Estimates for ideal, clean interfaces

- R-3c NdAlO3(01-12) on I-4 Cu2ZnSnS4(100): ML-predicted r2SCAN+rVV10 interfacial work of separation 1.12 J m⁻²
- R-3m BaTiF6 (11-20) covered by P6_3mc CdSe (10-10): ML-predicted r2SCAN+rVV10 interfacial work of separation 0.26 J m⁻²